Rough figures, taken from calculations and perturbed at random

β-Ga2O3, complex of the F_O substitutional defect and Fe substituting for Ga at nearest-neighbour separation by approximate HSE06 => position of the +2/+1 level above the VBM -0.15 eV
crystalline InGaZnO4, with Ga and Zn ordered in rows, Li_Zn-Zn_Ga complex by approximate HSE06 => +1/0 level relative to the VBM 0.51 eV
monoclinic HfO2 (P21/c), nearest-neighbor pair of an oxygen vacancy and a zirconium atom occupying a hafnium site by approximate HSE06 => +2/+1 level relative to the VBM 3.32 eV
α-Al2O3, N-on-O substitution immediately neighbouring a single Al vacancy by approximate HSE06 (remark: N_O–v_Al(+2) can rearrange into a lower defect; N_O–v_Al(+1) can rearrange into a lower defect; N_O–v_Al can rearrange into a lower defect) => E(+2/+1) − E_VBM 1.69 eV
4H-SiC, single B atom replacing C in the first coordination shell of Mg occupying one Si site by approximate HSE06 (remark: B_C–Mg_Si can rearrange into a lower defect) => thermodynamic -2/-3 level above the valence band 3.08 eV
rutile GeO2 (P42/mnm), nearest-neighbor pair of silicon on the germanium site and a Ga_Ge substitution by approximate HSE06 => thermodynamic +1/0 level above the valence band -0.39 eV
bulk 2H-WS2, oxygen replacing a sulfur atom paired with the tungsten vacancy by approximate HSE06 => -1/-2 charge-state transition energy above the VBM 0.82 eV
wurtzite GaN, nearest-neighbour configuration of C on the N sublattice and an empty Ga lattice site by approximate HSE06 (remark: C_N–v_Ga(+4) can rearrange into a lower defect; C_N–v_Ga(+2) can rearrange into a lower defect; C_N–v_Ga can rearrange into a lower defect) => ε(+4/+2) − E_V 0.51 eV
diamond, Al_C-Al_C pair by approximate HSE06 => transition level above valence band (0/-1) 3.53 eV
monoclinic ZrO2, Ca on Zr's site next to Ca on Zr's site by approximate HSE06 (remark: the host may rearrange around Ca_Zr–Ca_Zr(-1); the host may rearrange around Ca_Zr–Ca_Zr(-2)) => (-1/-2) level measured from the valence band maximum 1.26 eV
hafnon (HfSiO4), Ti at a Hf site next to a vacant Hf site by approximate HSE06 (remark: the host may rearrange around Ti_Hf–v_Hf(+1)) => ε(+1/0) referenced to the valence band edge 0.89 eV
diamond cubic Si (Fd-3m), complex of Sb in place of one Si atom and Sb at a Si site by approximate HSE06 => +2/+1 level, VBM-referenced 0.69 eV
bixbyite In2O3 (Ia-3), Zn on the In site beside Mg replacing an In atom by approximate HSE06 => thermodynamic 0/-2 level above the valence band 1.86 eV
tetragonal SrTiO3, V_Ti vacancy by approximate HSE06 (remark: sensitive to the host's soft mode; the perfect host can distort, which the reference lacks; the host may rearrange around v_Ti(0); v_Ti can rearrange into a lower defect) => transition level for 0/-4 relative to the VBM 1.59 eV
alpha-quartz SiO2 (P3221), interstitial O next to interstitial O by approximate HSE06 => -1/-2 thermodynamic level (from VBM) 5.31 eV
cubic GaP, V_Ga vacancy by approximate HSE06 (remark: v_Ga can rearrange into a lower defect) => (0/-1) level measured from the valence band maximum 0.91 eV